Approximate values from a learned model for materials that may not exist (not first-principles results)

Task: estimate the ML-r2SCAN+rVV10 with HSE06 band edges result for Ni3Sn4 (001)/BaI2 (100) (remark: this method failed a lab check).
Answer: E_c − E_F at the interface 1.64 eV

Q: What does ML-r2SCAN+rVV10 with HSE06 band edges give for CoGa (110)/Ge2As2Te5 (0001) (remark: this method failed a lab check)?
A: The E_c − E_F at the interface is 0.06 eV.

Q: What does ML-r2SCAN+rVV10 with HSE06 band edges give for HfSi2 (010)/NaBr (100) (remark: this method failed a lab check)?
A: The E_c − E_F at the interface is 0.84 eV.

Q: What does ML-r2SCAN+rVV10 with HSE06 band edges give for RuO2 (100)/orthorhombic perovskite BaTiO3 (010), coincidence cell 3 (remark: this method failed a lab check)?
A: The E_c − E_F at the interface is 1.23 eV.

Task: estimate the ML-r2SCAN+rVV10 with HSE06 band edges result for Ni3B (010)/Sr2In2O5 (100) (remark: this method failed a lab check).
Answer: E_c − E_F at the interface 0.81 eV

Q: What does ML-r2SCAN+rVV10 with HSE06 band edges give for Hf (10-11)/GaAs (110) (remark: this method failed a lab check)?
A: The E_c − E_F at the interface is 0.53 eV.

Task: estimate the ML-r2SCAN+rVV10 with HSE06 band edges result for Zr2Se (010)/BiGaO3 (100) (remark: this method failed a lab check).
Answer: E_c − E_F at the interface 0.36 eV

Q: What does ML-r2SCAN+rVV10 with HSE06 band edges give for Ni3C (01-12)/Te (10-10) (remark: this method failed a lab check)?
A: The E_c − E_F at the interface is 0.28 eV.

Q: What does ML-r2SCAN+rVV10 with HSE06 band edges give for Co2MnSn (100)/ZnGa2O4 (100) (remark: this method failed a lab check)?
A: The E_c − E_F at the interface is 0.90 eV.

Q: What does ML-r2SCAN+rVV10 with HSE06 band edges give for NbB (001)/BaTiSi3O9 (0001) (remark: this method failed a lab check)?
A: The E_c − E_F at the interface is 1.17 eV.

Q: What does ML-r2SCAN+rVV10 with HSE06 band edges give for Yb (100)/Zn2V2O7 (110) (remark: this method failed a lab check)?
A: The E_c − E_F at the interface is 0.29 eV.

Task: estimate the ML-r2SCAN+rVV10 with HSE06 band edges result for NiAl (110)/AlGaN2 (010) [wurtzite (10-10)], coincidence cell 4 (remark: this method failed a lab check).
Answer: E_c − E_F at the interface 2.07 eV

Q: What does ML-r2SCAN+rVV10 with HSE06 band edges give for Fe3Al (100)/NaCl (100) (remark: this method failed a lab check)?
A: The E_c − E_F at the interface is 1.75 eV.

Q: What does ML-r2SCAN+rVV10 with HSE06 band edges give for TiSi (001)/BaSnO3 (100) (remark: this method failed a lab check)?
A: The E_c − E_F at the interface is -0.56 eV.

Task: estimate the ML-r2SCAN+rVV10 with HSE06 band edges result for ScAl3 (110)/trigonal La2O3 (01-11) (remark: this method failed a lab check).
Answer: E_c − E_F at the interface 1.30 eV

Q: What does ML-r2SCAN+rVV10 with HSE06 band edges give for Pt (111)/Rb2PbCl6 (111) (remark: this method failed a lab check)?
A: The E_c − E_F at the interface is -0.04 eV.

Task: estimate the ML-r2SCAN+rVV10 with HSE06 band edges result for Cr2AlC (0001)/Bi2Se3 (0001) (remark: this method failed a lab check).
Answer: E_c − E_F at the interface -0.62 eV

Q: What does ML-r2SCAN+rVV10 with HSE06 band edges give for Ho (10-10)/Nd2O2Se (01-11) (remark: this method failed a lab check; 4f levels left out)?
A: The E_c − E_F at the interface is 0.45 eV.

Q: What does ML-r2SCAN+rVV10 with HSE06 band edges give for Ti2AlN (0001)/cubic C (111), coincidence cell 2 (remark: this method failed a lab check)?
A: The E_c − E_F at the interface is 4.26 eV.

Q: What does ML-r2SCAN+rVV10 with HSE06 band edges give for Ti (10-10)/Sr3P4 (100), coincidence cell 3 (remark: this method failed a lab check)?
A: The E_c − E_F at the interface is 0.37 eV.

Task: estimate the ML-r2SCAN+rVV10 with HSE06 band edges result for YGa2 (0001)/CaO (100) (remark: this method failed a lab check).
Answer: E_c − E_F at the interface 1.17 eV

Q: What does ML-r2SCAN+rVV10 with HSE06 band edges give for SrTl (111)/ScCl3 (0001) (remark: this method failed a lab check)?
A: The E_c − E_F at the interface is 0.65 eV.

Q: What does ML-r2SCAN+rVV10 with HSE06 band edges give for Pnma Pt3Ge2(100) on I-43d Bi4Si3O12(110) (remark: this method failed a lab check)?
A: The E_c − E_F at the interface is 2.39 eV.

Q: What does ML-r2SCAN+rVV10 with HSE06 band edges give for I4/mcm Ni2B(211) on Pnma ThSe2(001) (remark: this method failed a lab check)?
A: The E_c − E_F at the interface is 0.28 eV.

Task: estimate the ML-r2SCAN+rVV10 with HSE06 band edges result for Nb4O5 (101)/Si3Ge (210) [diamond structure (310)] (remark: this method failed a lab check).
Answer: E_c − E_F at the interface 0.43 eV

Task: estimate the ML-r2SCAN+rVV10 with HSE06 band edges result for VB2 (10-12)/t-ZrO2 (100), coincidence cell 2 (remark: this method failed a lab check).
Answer: E_c − E_F at the interface 1.58 eV

Task: estimate the ML-r2SCAN+rVV10 with HSE06 band edges result for SmRh (100)/Te (10-10) (remark: this method failed a lab check; 4f levels left out).
Answer: E_c − E_F at the interface 0.34 eV

Q: What does ML-r2SCAN+rVV10 with HSE06 band edges give for CoGe2 (110)/BaMg2P2 (0001) (remark: this method failed a lab check)?
A: The E_c − E_F at the interface is 0.52 eV.

Task: estimate the ML-r2SCAN+rVV10 with HSE06 band edges result for Fe (110)/FeAs2 (101) (remark: this method failed a lab check).
Answer: E_c − E_F at the interface 0.69 eV

Q: What does ML-r2SCAN+rVV10 with HSE06 band edges give for CoSi (111)/TiO2 (112) [I41/amd] (remark: this method failed a lab check)?
A: The E_c − E_F at the interface is 0.29 eV.

Task: estimate the ML-r2SCAN+rVV10 with HSE06 band edges result for Nb (110)/CaTiO3 (010) (remark: this method failed a lab check).
Answer: E_c − E_F at the interface 0.32 eV

Q: What does ML-r2SCAN+rVV10 with HSE06 band edges give for Ti3AlC (111)/As2Te3 (100) (remark: this method failed a lab check)?
A: The E_c − E_F at the interface is 0.23 eV.